Estimated by a model fitted to DFT

- film of fcc platinum(111) on CsCl-type TbZn(110): estimated r²SCAN+rVV10 ideal work of separation 4.5 J/m2
- film of monoclinic zirconium tritelluride (10-1) on tetragonal Hf3Te2(001): estimated r²SCAN+rVV10 ideal work of separation 0.3 J/m2
- film of cubic scandium monosulfide (100) on cubic indium oxide (100): estimated r²SCAN+rVV10 (remark: this method failed a lab check: work of separation) ideal work of separation 1.3 J/m2
- film of cubic titanium nitride (100) on B2 TiRe(100): estimated r²SCAN+rVV10 ideal work of separation 6.2 J/m2